Estimates for ideal, clean interfaces

Ni₃B (010) (Pnma) deposited on HgF₂ (111) (Fm3̄m)
functional: ML-r2SCAN+rVV10
remark: this method failed a lab check: work of separation
work of separation: 2.3 J/m²

Na (110) on top of O-terminated PdCoO₂ (0001)
functional: ML-r2SCAN+rVV10
remark: this method has passed no lab check, and failed one on pairs that react
work of separation: 3.4 J/m²

Ti₉Se₂ (010) (Pbam) deposited on YPd₃ (110) (Pm3̄m)
functional: ML-r2SCAN+rVV10
work of separation: 3 J/m²

Pm-3m PdCu3(110) on Cmcm HfGe2(010)
functional: ML-r2SCAN+rVV10
work of separation: 3.5 J/m²

FeAl₃Si₂ (001) (Pbcn) deposited on CuInTe₂ (001) (I4̄2d)
functional: ML-r2SCAN+rVV10
remark: this method failed a lab check: work of separation
work of separation: 1.8 J/m²

AuSn (0001) (P6₃/mmc) deposited on BAs (111)A (F4̄3m)
functional: ML-r2SCAN+rVV10
remark: this method failed a lab check: work of separation
work of separation: 1.9 J/m²

CaZrO₃ (100) (Pnma) deposited on CoAsS (010) (Pca2₁)
functional: ML-r2SCAN+rVV10
work of separation: 1.1 J/m²

Re (101̄0) (P6₃/mmc) deposited on GdTaO₄ (010) (P2/c)
functional: ML-r2SCAN+rVV10
remark: this method failed a lab check: work of separation
work of separation: 1.3 J/m²

V₂GaC (0001) (P6₃/mmc) deposited on PrB₆ (111) (Pm3̄m)
functional: ML-r2SCAN+rVV10
work of separation: 4 J/m²

MgAg (100) (Pm3̄m) deposited on NdAlO₃ (011̄2) (R3̄c)
functional: ML-r2SCAN+rVV10
remark: this method failed a lab check: work of separation
work of separation: 1.2 J/m²

SrSb₂O₆ (112̄0) (P3̄1m) deposited on La₂O₂Se (0001) (P3̄m1)
functional: ML-r2SCAN+rVV10
work of separation: 1.4 J/m²

P212121 BeO2H2(001) on F-43m InSb(100)
functional: ML-r2SCAN+rVV10
work of separation: 0.5 J/m²

Pt₃Ge (211) (I4/mcm) deposited on YIr₂ (111) (Fd3̄m)
functional: ML-r2SCAN+rVV10
work of separation: 4.5 J/m²

PtSn (101̄0) (P6₃/mmc) deposited on VN (100) (Fm3̄m)
functional: ML-r2SCAN+rVV10
work of separation: 1.1 J/m²

Ir (001) on top of YF₃ (111)
functional: ML-r2SCAN+rVV10
remark: this method failed a lab check: a work of adhesion's change between two substrates
work of separation: 0.7 J/m²

AcH₂ (111) (Fm3̄m) deposited on SiO₂ (101) (P4₁2₁2)
functional: ML-r2SCAN+rVV10
remark: this method failed a lab check: work of separation
work of separation: 2.5 J/m²

CaCd₂P₂ (101̄1) (P3̄m1) deposited on Ba₂CaWO₆ (110) (I4/m)
functional: ML-r2SCAN+rVV10
work of separation: 0.9 J/m²

P4/mmm TiAl(001) on I-4 Ni3P(100)
functional: ML-r2SCAN+rVV10
work of separation: 4.7 J/m²

GaAs (100) (F4̄3m) deposited on Ga₂Se₃ (010) (Cc)
functional: ML-r2SCAN+rVV10
work of separation: 0.7 J/m²

Pnma Cr3C2(101) on Im-3m Li(110)
functional: ML-r2SCAN+rVV10
work of separation: 2.1 J/m²

P-6m2 MoP(10-10) on R-3m NaRhO2(10-14)
functional: ML-r2SCAN+rVV10
remark: this method failed a lab check: work of separation
work of separation: 1.7 J/m²

ZrTe₃ (101̄) (P2₁/m) deposited on BaO₂ (001) (I4/mmm)
functional: ML-r2SCAN+rVV10
remark: this method failed a lab check: work of separation
work of separation: 0.4 J/m²

ScTaO₄ (110) (P2/c) deposited on UO₃ (110) (Pm3̄m)
functional: ML-r2SCAN+rVV10
work of separation: 1.2 J/m²

Ti₄O₅ (101) (I4/m) deposited on NiMnSb (110) (F4̄3m)
functional: ML-r2SCAN+rVV10
work of separation: 2.6 J/m²